Surrogate-model predictions for materials that may not exist (not calculations).

Crystal & Symmetry & Case & Functional & Remark & Result \\
\hline
CaScCH & I-4 & - & ML-r²SCAN & - & crystal binding energy relative to isolated atoms 4.46 eV/atom \\
CaZnNiF$_{6}$ & P-31c & - & ML-r2SCAN+U & - & high-frequency edge of the phonon DOS 505 cm^-1 \\
LaScF$_{6}$ & R-3m & - & ML-r2SCAN shifted to the HSE06 gap & - & α$_{direct}$ at λ = 589 nm 0.0 per μm \\
CdScInS$_{4}$ & Imma & at a temperature of 300 K & ML-r²SCAN & - & C$_{v}$-weighted anharmonic phonon linewidth as % of frequency 2.22 \\
La$_{4}$Pd$_{12}$As & Im-3m & - & ML-r²SCAN & - & Poisson's coefficient ν 0.403 \\
CsC$_{4}$O$_{3}$SF$_{9}$ & P2$_{1}$ & - & ML-r2SCAN+rVV10 & - & energy offset between the first and second valence bands 0.002 eV \\
Ge(OH)Br & Pnma & - & ML-r2SCAN shifted to the HSE06 gap + spin-orbit coupling & - & optical birefringence at 589 nm 0.155 \\
Ba$_{3}$SeF$_{3}$ & R-3 & - & ML-r2SCAN+rVV10 & - & m$_{h}$ (∥ ab) 4.7 m_e \\
Sr4LaAg4Rh3 & P3m1 & - & ML-r²SCAN & - & spectral position of the reflectivity minimum 549 nm \\
FePt(001)/InGaP$_{2}$(100) [zincblende (110)] & - & - & ML-r2SCAN+rVV10 with HSE06 band edges & this method failed a lab check & Schottky barrier to the valence band 0.97 eV \\
NiCu$_{2}$Zn$_{2}$ & Cmmm & - & ML-r²SCAN & - & Ranganathan–Ostoja-Starzewski anisotropy index 3.3 \\
Pd(001) on a Ta-terminated TaN(10−12) (tungsten carbide type) substrate & - & - & ML-r2SCAN+rVV10 & this method failed a lab check & equilibrium wetting angle θ$_{eq}$ 0 ° \\